The numbers that follow are not calculations or measurements: all are machine-learned estimates of what the specified method would give. Some random noise has been added.

In the case of the F_i defect held at a vacancy with three Te on neighbouring lattice sites in α-germanium, the incremental binding energy (separate cluster and interstitial minus the combined complex, all neutral) from estimated HSE is about 1.76 eV.
System: the Hf_W-S_Se complex in 2H-tungsten diselenide; functional: estimated HSE; Eb (neutral defects, positive = bound): 0.6 eV.
Using estimated r²SCAN, we find that the segregation energy (final minus initial energy as the dopant leaves the semiconductor interior for the best interface site) for antimony substituting for Si at the interface that Si(100) forms with a-Ba₀.₈La₀.₂O₁.₁ (remark: an idealized interface; a learned potential made the glass) is about -0.18 eV.
The table lists the estimated HSE complex binding energy (energy released on pairing) for neutral pair from neutral constituents for a pair made of copper at a substitutional site and oxygen at an interstitial site in Si (elemental silicon) as about 0.9 eV.
Estimated HSE | a defect pair of platinum at an interstitial site and vanadium at an interstitial site in BN (F4̄3m) | binding energy Eb for neutral defects (positive means attraction) | 3.2 eV
As for diamond cubic silicon (Fd-3m) containing sulfur at an interstitial site attached to a vacancy decorated with four N on adjacent substitutional sites, the attachment energy (one extra neutral interstitial joining a neutral cluster, positive if bound) with estimated HSE comes out at about 1.3 eV.
Evaluating the interfacial segregation energy (energy at the preferred interface site, taking the semiconductor interior as zero) for nitrogen on a host lattice site at the SiGe(100) face beneath a layer of Hf₅Ge₃ (remark: an idealized interface) with estimated r²SCAN gives -5.2 eV.
For a system consisting of fluorine at an interstitial site held at a monovacancy with three Al substituted in its first shell in germanium (Ge) (remark: all defects neutral), the estimated HSE stepwise interstitial binding energy is about 3.45 eV.
